Estimates, from a fitted model

# ML-estimated incompressibility [GPa]; ML-estimated formation enthalpy [eV/atom]; ML-estimated Debye temperature [kelvins]
SiC2 (silicon dicarbide) 240 -0.16 1185
PbCd7O12 (No. 148) 140 -1.05 314
Pb3Nb2O8 (No. 15) 63 -2.11 252
Sr7In2Te6F8 45 -2.71 231
clinopyroxene CaMgGe2O6 110 -2.59 514
Sm2Zr2S7 80 -2.08 314
Sm2Pt2S7 80 -1.28 278
Sr0.5Ba0.5N2O6 33 -1.15 271